{"formula": "amorphous Co79Si8Sc13", "xc": "ML-r²SCAN", "remark": "a learned potential made the glass; the modulus is about 15% above a fully relaxed glass's", "Young's modulus [GPa]": 136}
{"formula": "Sc2Ag2GeC4O13", "sg": "P-1", "xc": "ML-r2SCAN+rVV10", "predicted band gap [eV]": 3.09}
{"formula": "Ba3(BO3)P", "sg": "P63/mmc", "case": "point defect C(P)", "xc": "ML-r2SCAN with HSE06 band edges", "remark": "further charges may be stable", "transition level above valence band (0/-1) [eV]": 1.42}
{"formula": "iron tetraphosphide", "sg": "P21/c", "case": "point defect Te(P), at the chemical potential limit most favorable to the defect", "xc": "ML-r2SCAN with HSE06 band edges", "remark": "further charges may be stable", "formation energy with Fermi level in mid gap [eV]": 1.22}
{"formula": "amorphous B36Cu35Sr29 oxide", "xc": "ML-r2SCAN+rVV10", "remark": "a learned potential made the glass", "Young's modulus [GPa]": 52.6}
{"formula": "a-Hf27Y4.5Al3.1O65.4", "xc": "ML-r²SCAN", "remark": "a learned potential made the glass", "static dielectric constant": 18.4}
{"formula": "Y4Mg3S9", "sg": "I41/amd", "case": "(112) surface, from the bulk band edges", "xc": "ML-HSE", "ionization potential [eV]": 6.21}
{"formula": "Mn2P3", "sg": "P63/mmc", "xc": "ML-PBEsol + spin-orbit coupling", "resistivity at 300 K [μΩ cm]": 52}
{"formula": "Ti2RuGa", "sg": "Fm-3m", "xc": "ML-r²SCAN", "bulk modulus [GPa]": 173}
{"formula": "Ba2NbN3", "sg": "Cmce", "case": "(010)-oriented surface, from the bulk band edges", "xc": "ML-r²SCAN", "ionization potential [eV]": 2.27}
{"formula": "Mg2Ti9BeZn3Ni3O27", "sg": "P3m1", "xc": "ML-r2SCAN+U and HSE06", "electronic permittivity": 4.51}
{"formula": "K2CdF2Cl2", "sg": "I4/mmm", "xc": "ML-r2SCAN+rVV10", "predicted band gap [eV]": 4.54}